Machine-learning estimates, not calculations

P-3m1 Ni2In3(0001) covered by P6/mmm AlB2(0001) was studied in surrogate r2SCAN+rVV10, where its work of separation equals 1.56 J/m².
Fd-3m ZnGa2O4(111) covered by P-62m NaO(0001) was studied in surrogate r2SCAN+rVV10, where its work of separation equals 2.15 J/m².
Within surrogate r2SCAN+rVV10, Pm-3m Cu3Au(111) on P312 SrGeTeO6(11-20) (remark: this method failed a lab check: work of separation) is found to have a work of separation of 1.74 J/m².
R-3m NaHoS2(0001) covered by P6/mmm YSi2(10-10) was studied in surrogate r2SCAN+rVV10 (remark: this method failed a lab check: work of separation), where its work of separation equals 0.32 J/m².
the CuPd(110)/Si-terminated 312 MAX-type Ti3SiC2(0001) interface was studied in surrogate r2SCAN+rVV10 (remark: this method has passed no lab check, and failed one on pairs that react), where its work of separation equals 4.07 J/m².
Within surrogate r2SCAN+rVV10, Pm-3m RuAl(110) covered by P4132 Ta3Al2C(110) is found to have a work of separation of 4.26 J/m².
Within surrogate r2SCAN+rVV10, the Pb(001)/wurtzite-type ZnO(11−20) interface (remark: this method failed a lab check: a work of adhesion's change between two substrates) is found to have a work of separation of 0.65 J/m².
P-3m1 SrMg2Bi2(10-11) covered by Pbam Bi2Al4O9(010) was studied in surrogate r2SCAN+rVV10, where its work of separation equals 0.69 J/m².
Within surrogate r2SCAN+rVV10, the Y(0001)/ilmenite-type ZnTiO3(0001) interface (remark: this method failed a lab check: a work of adhesion's change between two substrates) is found to have a work of separation of 2.78 J/m².
Within surrogate r2SCAN+rVV10, P42/mnm CrO2(101) on P21/c Pd7Se2(10-1) is found to have a work of separation of 1.4 J/m².
C2/m Lu2Si2O7(110) covered by Fm-3m Cu(111) was studied in surrogate r2SCAN+rVV10 (remark: this method failed a lab check: work of separation), where its work of separation equals 0.87 J/m².
I-42d CaGeN2(101) covered by P63/mmc Ru(0001) was studied in surrogate r2SCAN+rVV10 (remark: this method failed a lab check: work of separation), where its work of separation equals 2.33 J/m².